Machine-learning estimates, not calculations

When substitutional Li on the Hf site and S occupying one O site on neighbouring sites in o-HfO2 (Pca21) is calculated with ML-estimated HSE06, the defect-pair binding energy for Li_Hf(-3) + S_O(+2) → Li_Hf–S_O(-1) is 2.82 eV.
When Nb on C's site next to P on C's site in 4H-SiC (P63mc) is calculated with estimated HSE06, the energy gain upon Nb_C(+1) + P_C(+1) → Nb_C–P_C(+2) is -0.35 eV.